| crystal | symmetry | method | ρλ [×10⁻¹⁶ Ω m²] |
|---|---|---|---|
| hexagonal Y10As3Bi3 | P-62m | ML-r2SCAN | 29.5 |
| tetragonal Ag2CuZn5 | I4/mmm | ML-r2SCAN | 9.2 |
| Ba6LuZn3Si2Pt11 | P21/m | ML-r2SCAN | 37.8 |
| CaPt4Si4 | P4mm | ML-r2SCAN | 25.6 |
| Hf2TaN4 | Fd-3m | ML-r2SCAN | 18.9 |
| La8Ge3SiSe4 | R-3m | ML-r²SCAN+rVV10 | 120 |
| orthorhombic NaAu6Sb | Fmmm | ML-r2SCAN | 16.7 |
| trigonal LiCo2Rh | P-3m1 | ML-r2SCAN | 9.5 |